Crystal, Method, Remark, φBn [eV]
monolayer PtS2 on Al(100), ML-r²SCAN+rVV10 with HSE06 band edges, this method failed a lab check, 1.09
ZrSiS–ML SnS interface, ML-r²SCAN+rVV10 with HSE06 band edges, this method failed a lab check, 1.63
Rh (111)–ML SnO interface, ML-r²SCAN+rVV10 with HSE06 band edges, this method failed a lab check, 1.81
Pt3Sn (111)–ML GeSe interface, ML-r²SCAN+rVV10 with HSE06 band edges, this method failed a lab check, 1.09
Au (100)–ML ZrS2 interface, ML-r²SCAN+rVV10 with HSE06 band edges, this method failed a lab check, 0.36
monolayer PdS2 on NiSi2(110), ML-r²SCAN+rVV10 with HSE06 band edges, this method failed a lab check, 0.68
monolayer WSe2 on Au(100), ML-r²SCAN+rVV10 with HSE06 band edges, this method failed a lab check, 0.93
monolayer MoSi2N4 on Td-WTe2, ML-r²SCAN+rVV10 with HSE06 band edges, this method failed a lab check, 0.95
RuAl (110)–ML SnSe2 interface, ML-r²SCAN+rVV10 with HSE06 band edges, this method failed a lab check, 0.35
TiN (110)–ML WSSe (S side down) interface, ML-r²SCAN+rVV10 with HSE06 band edges, this method failed a lab check, 0.30
monolayer Bi2Se3 on Cu(110), ML-r²SCAN+rVV10 with HSE06 band edges, this method failed a lab check, -0.81
Sn (100)–ML ZrNCl interface, ML-r²SCAN+rVV10 with HSE06 band edges, this method failed a lab check, 0.19